{"compound": "Zr4InN2Sb", "space_group": "P-6m2", "method": "ML-r²SCAN", "remark": "probably metallic, and in good metals electrons carry most of the heat", "minimum lattice thermal conductivity κ_min [W m⁻¹ K⁻¹]": 0.95}
{"compound": "Mg4CrRh15", "space_group": "P4/mmm", "method": "ML-r²SCAN", "ΔEf with SOC [eV/atom]": -0.22}